Machine-learning estimates, not calculations

surrogate HSE06 run on monoclinic HfO2, Fe_i-Fe_i complex finished: binding energy evaluated at the host's own trapped hole's level = -3.98 eV